Estimates for ideal, clean interfaces

Pm-3m TiRu(111) on Cmcm AgCuS(001) was studied in ML-estimated r2SCAN+rVV10 (remark: this method failed a lab check: work of separation), where its ideal work of separation equals 3.22 J/m2.
Within ML-estimated r2SCAN+rVV10, a V₃B₄(001)/TiSi₂(111) (Fddd) junction is found to have an ideal work of separation of 4.09 J/m2.
P6/mmm SrAg5(10-10) on Cmce Ga(001) was studied in ML-estimated r2SCAN+rVV10, where its ideal work of separation equals 1.64 J/m2.
Within ML-estimated r2SCAN+rVV10, Pm-3m Ni3Si(110) on Pm-3m TiRu(100) is found to have an ideal work of separation of 5.15 J/m2.
Within ML-estimated r2SCAN+rVV10, Pbam Y4C5(010) on P3221 SiO2(01-11) (remark: this method failed a lab check: work of separation) is found to have an ideal work of separation of 2.81 J/m2.
Within ML-estimated r2SCAN+rVV10, a FeRh(110)/Rb₂Se(110) junction (remark: this method failed a lab check: work of separation) is found to have an ideal work of separation of 0.88 J/m2.
Imma BaPbO3(100) on P-4m2 CdZnTe2(100) [zincblende (110)] was studied in ML-estimated r2SCAN+rVV10, where its ideal work of separation equals 1.17 J/m2.
a TaIr₃(111)/TiSe₂(0001) junction was studied in ML-estimated r2SCAN+rVV10, where its ideal work of separation equals 1.52 J/m2.
Within ML-estimated r2SCAN+rVV10, Pm-3m TmTl(111) on P3112 V6C5(0001) is found to have an ideal work of separation of 3.37 J/m2.
Within ML-estimated r2SCAN+rVV10, the HfN(001) (rock salt structure)–Ta(110) interface (remark: this method has passed no lab check, and failed one on pairs that react) is found to have an ideal work of separation of 3.58 J/m2.
Within ML-estimated r2SCAN+rVV10, the TaN-terminated Ta₂N(101̄1) (ε-Fe2N structure)–CuZn(110) interface (remark: this method has passed no lab check, and failed one on pairs that react) is found to have an ideal work of separation of 2.5 J/m2.
Cmcm NiB(111) on Fm-3m Au(110) was studied in ML-estimated r2SCAN+rVV10, where its ideal work of separation equals 2.54 J/m2.
a ThTe(111)/Os(101̄1) junction was studied in ML-estimated r2SCAN+rVV10, where its ideal work of separation equals 3.88 J/m2.
a Pt₂Si(101)/Lu₂Si₂O₇(010) junction was studied in ML-estimated r2SCAN+rVV10 (remark: this method failed a lab check: work of separation), where its ideal work of separation equals 1.01 J/m2.
Within ML-estimated r2SCAN+rVV10, a Cu₃Au(100)/WC(101̄1) junction is found to have an ideal work of separation of 3.7 J/m2.
a cubic CdSe(110)/B₆As(101̄1) junction was studied in ML-estimated r2SCAN+rVV10, where its ideal work of separation equals 1.44 J/m2.